Q: What does ML-DFT (r2SCAN) give for LaMgIn3 intermetallic [I-4m2]?
A: The √⟨v_F²⟩ is 5.12 ×10⁵ m/s.

Q: What does ML-DFT (r2SCAN) give for Pt2Ga2Bi intermetallic [I4/mmm]?
A: The √⟨v_F²⟩ is 8.7 ×10⁵ m/s.

Q: What does ML-DFT (r2SCAN) give for PdIrAu4 intermetallic [Amm2]?
A: The √⟨v_F²⟩ is 5.23 ×10⁵ m/s.

Q: What does ML-DFT (r2SCAN) give for zirconium titanium nitride (Zr2TiN) [C2/m]?
A: The √⟨v_F²⟩ is 2.73 ×10⁵ m/s.

Q: What does ML-DFT (r2SCAN) give for SrY5Al4 [P4/mmm]?
A: The √⟨v_F²⟩ is 3.60 ×10⁵ m/s.

Task: estimate the ML-DFT (r2SCAN) result for Ag2FePt9 intermetallic [P4/mmm].
Answer: √⟨v_F²⟩ 4.35 ×10⁵ m/s

Q: What does ML-DFT (r2SCAN) give for WAg4Ni5 intermetallic [P4/mmm]?
A: The √⟨v_F²⟩ is 4.81 ×10⁵ m/s.

Q: What does ML-DFT (r2SCAN) give for URh3Co [Pm-3m]?
A: The √⟨v_F²⟩ is 3.23 ×10⁵ m/s.

Task: estimate the ML-DFT (r2SCAN) result for zirconium zinc arsenide (Zr2ZnAs) [P2_1/m].
Answer: √⟨v_F²⟩ 4.21 ×10⁵ m/s

Task: estimate the ML-DFT (r2SCAN) result for Y2Pd4VNi3 intermetallic [Im-3m].
Answer: √⟨v_F²⟩ 2.96 ×10⁵ m/s

Task: estimate the ML-DFT (r2SCAN) result for Ta5V10Cr12Au3 intermetallic [C2/m].
Answer: √⟨v_F²⟩ 2.07 ×10⁵ m/s

Q: What does ML-r²SCAN+rVV10 give for chromium tin selenide (Cr4SnSe8) [F-43m]?
A: The √⟨v_F²⟩ is 1.91 ×10⁵ m/s.